Surrogate-model predictions for materials that may not exist (not simulated directly):

ML-r2SCAN meta-GGA predicts that orthorhombic HoBaLi3O4 (Pnma) (at 300 K) has a κL (isotopically pure) of 2.63 W m⁻¹ K⁻¹.
ML-r2SCAN meta-GGA gives rhombohedral Pd6IrBa12 (R-3) an incompressibility of 20.0 GPa.
ML-r2SCAN+rVV10 with HSE06 band edges gives scandium trialuminide (111) in contact with A-type sesquioxide-type lanthanum oxide (0001) an electron Schottky barrier of 1.48 eV.
ML-r2SCAN+rVV10 predicts that Mg2In4Pt3Au6O23 (P-1) has a formation energy per atom of -1.04 eV/atom.
ML-r2SCAN meta-GGA predicts that orthorhombic Al2GaP3 (Imm2) (at 300 K) has a κL (isotopically pure) of 46 W m⁻¹ K⁻¹.
ML-r2SCAN meta-GGA predicts that a-SiO2/(Be,Ba)Ox/a-HfO2 (Be:Ba = 75:25 in the interlayer) (remark: a learned potential made the glass; this method failed a lab check; the HfO2 is largely crystalline) has a threshold voltage shift ΔVth of -0.417 V.
ML-r2SCAN with HSE06 band edges gives the Zr_{La} defect in tetragonal NbLaNaKO5 (P4/nmm) (in the growth that favours it most) (remark: further charges may be stable) a defect formation enthalpy with the Fermi energy at midgap of 0.17 eV.
ML-r2SCAN and r2SCAN+rVV10 predicts that orthorhombic ZnBeDy2Cs2Te6 (Amm2) has a static k value of 10.7.
an ML model of the study of a defect (r2SCAN+rVV10, against HSE06's band edges) gives the Rh_{i} defect in rhombohedral Pb2SbI (R-3m) (remark: further charges may be stable) a mid-gap defect formation energy in the most favourable chemical-potential limit of 1.71 eV.
ML-HSE06 + SOC gives the In0.75Ga0.25As–In0.5Ga0.5As0.1875P0.8125 heterointerface, strained to In0.25Al0.75As (001) (remark: this method failed a lab check) an Ev(In0.75Ga0.25As) - Ev(In0.5Ga0.5As0.1875P0.8125) of 0.47 eV.
ML-r2SCAN meta-GGA gives Ta0.47Hf0.28K0.25O1.86 glass (remark: a learned potential made the glass) an ε(0) of 14.9.
ML-r2SCAN+rVV10 with HSE06 band edges gives Cu3Au(111) in contact with X1 oxyorthosilicate-type lanthanum oxyorthosilicate (100) an electron Schottky barrier of 3.01 eV.
ML-r2SCAN meta-GGA predicts that AuZr/a-HfSiO4 (remark: a learned potential made the glass) has an unrelaxed work of adhesion of 1.86 J m-2.
ML-r2SCAN+U predicts that SrCaMnO4 (P63/mmc) has an electron effective mass m* of 1.24 mₑ.
ML-HSE06 hybrid DFT gives Tl2Si2SnSe5 (Cc) an ε∞ of 7.75.
ML-r2SCAN meta-GGA gives MgPd10Ga2 (Fmmm) a formation energy per atom of -0.42 eV/atom.